# Learned estimates of DFT results for known or invented materials (not first-principles results)

TiWN3 (R3m) was studied in ML-DFT (r2SCAN), where its predicted band gap equals 0.00 eV.